According to ML-r²SCAN, SnFeMnNb [#216] has a resistivity times mean free path of 22.1 ×10⁻¹⁶ Ω m².
According to ML-r²SCAN, Au4ZrB [#65] has a resistivity times mean free path of 17.5 ×10⁻¹⁶ Ω m².
According to ML-r²SCAN, Sc6GaCuPt4 [P63mc] has a resistivity times mean free path of 22.2 ×10⁻¹⁶ Ω m².
At the ML-r²SCAN level, PtAu2Ti3 [#123] shows a resistivity times mean free path of 10.4 ×10⁻¹⁶ Ω m².
At the ML-r²SCAN level, CaAg2IrF8 [P2/m] shows a resistivity times mean free path of 92 ×10⁻¹⁶ Ω m².
At the ML-r²SCAN level, AgZn8 [#139] shows a resistivity times mean free path of 7.8 ×10⁻¹⁶ Ω m².
According to ML-r²SCAN, Al11Ca3 [#229] has a resistivity times mean free path of 16.6 ×10⁻¹⁶ Ω m².
At the ML-r²SCAN level, Cu2GaTeS2 [Cc] shows a resistivity times mean free path of 26.5 ×10⁻¹⁶ Ω m².
According to ML-r2SCAN+rVV10, Ba9AgBiAs12Pd13 [C2/m] has a resistivity times mean free path of 28.1 ×10⁻¹⁶ Ω m².
According to ML-r2SCAN+rVV10, Bi6Tm5Sr [#12] has a resistivity times mean free path of 45.3 ×10⁻¹⁶ Ω m².
According to ML-r²SCAN, Ni2Hf4AsP [#6] has a resistivity times mean free path of 17.9 ×10⁻¹⁶ Ω m².
At the ML-r²SCAN level, RhY4Si [#15] shows a resistivity times mean free path of 31.5 ×10⁻¹⁶ Ω m².
At the ML-r²SCAN level, Ba2MgAg2BiTe4Au2 [I4/mmm] shows a resistivity times mean free path of 46.4 ×10⁻¹⁶ Ω m².
According to ML-r²SCAN, Mg2Ca10Ba [#69] has a resistivity times mean free path of 22.2 ×10⁻¹⁶ Ω m².
According to ML-r²SCAN, NbNi4Zn3 [R-3m] has a resistivity times mean free path of 12.3 ×10⁻¹⁶ Ω m².
According to ML-r²SCAN, ZrAs [#62] has a resistivity times mean free path of 24.7 ×10⁻¹⁶ Ω m².